# Neural-network predictions for possibly hypothetical materials

We ran ML-r2SCAN+rVV10 with HSE06 band edges on Tl (0001) on a GaPO4 (01−12) substrate and found that its barrier height ΦBn is 2.37 eV.
When Ce(001) on LaAlO3(11−20) (rhombohedral perovskite structure) is calculated with ML-r2SCAN+rVV10 with HSE06 band edges, the barrier height ΦBn is 0.87 eV.